A fitted model's guesses for known or invented materials (not simulated directly):

CuNiO2 (I4_1/amd), absolute temperature 300 K by ML-r2SCAN+U -> κL (isotopically pure) 25.5 W m-1 K-1
ZnAl2SeTe3 (P1), at 300 K by ML-r2SCAN meta-GGA -> κL (isotopically pure) 7.1 W m-1 K-1
Cu2Nb8O21 (C2/m), absolute temperature 300 K by ML-r2SCAN meta-GGA -> κL (isotopically pure) 2.17 W m-1 K-1
C12H16OSe2 (P-1), absolute temperature 300 K by ML-r2SCAN meta-GGA -> κL (isotopically pure) 1.34 W m-1 K-1
YAl3Te6 (P2/m), at 300 K by ML-r2SCAN+rVV10 -> κL (isotopically pure) 1.48 W m-1 K-1
Sr2BeS3 (Pnma) by ML-r2SCAN meta-GGA -> directionally averaged lattice thermal conductivity κl at 300 K for a monoisotopic composition (Peierls–Boltzmann equation, r2SCAN) 2.48 W m-1 K-1
Cu2CdSnTe3S (Cm) by ML-r2SCAN meta-GGA -> directionally averaged lattice thermal conductivity κl at 300 K for a monoisotopic composition (Peierls–Boltzmann equation, r2SCAN) 4.2 W m-1 K-1
CaAs2O6 (P6_3/mcm), temperature: 300 by ML-r2SCAN meta-GGA -> directionally averaged lattice thermal conductivity κl at 300 K for a monoisotopic composition (Peierls–Boltzmann equation, r2SCAN) 18.9 W m-1 K-1